ML estimates for materials that may not exist (not simulated directly)

[ML-r2SCAN+U] La2NiTiO6 (P21/c): valence-band hole effective mass = 3 m_0
[ML-r2SCAN+U] CsZnNiF5 (Imma): valence-band hole effective mass = 3.0 m_0
[ML-DFT-r2SCAN] SrLa5Lu4Ga3SnO21 (P-1): valence-band hole effective mass = 2.4 m_0
[ML-DFT-r2SCAN] Lu4Ta12O35Se (Cm): valence-band hole effective mass = 8 m_0
[ML-r2SCAN+rVV10] KNaAgSb (P21/m): valence-band hole effective mass = 1.1 m_0
[ML-r2SCAN+rVV10] Ba3Ca5Te8 (R-3m): valence-band hole effective mass = 0.6 m_0
[ML-DFT-r2SCAN] TaHg2SbO6 (P-31m): valence-band hole effective mass = 1.0 m_0
[ML-DFT-r2SCAN] Sr2Bi4Ge5O18 (P1): valence-band hole effective mass = 7 m_0
[ML-DFT-r2SCAN] CeHf7O16 (P1): valence-band hole effective mass = 3.0 m_0
[ML-r2SCAN+U] FeP2O4 (C2/c): valence-band hole effective mass = 7 m_0
[ML-r2SCAN+rVV10] KUO3I (P21/m): valence-band hole effective mass = 2.3 m_0
[ML-r2SCAN+rVV10] C5H13ClI2O (P21): valence-band hole effective mass = 6 m_0
[ML-DFT-r2SCAN] Zn6TeSe3S2 (P1): valence-band hole effective mass = 0.7 m_0
[ML-r2SCAN+U] Cu5Ga2O2(PO4)4 (C2): valence-band hole effective mass = 12 m_0
[ML-DFT-r2SCAN] SrCd2H3S3Br3 (Pmn21): valence-band hole effective mass = 2.3 m_0
[ML-DFT-r2SCAN] La9Ga3Si2Ni3Se2S23 (I-4): valence-band hole effective mass = 6 m_0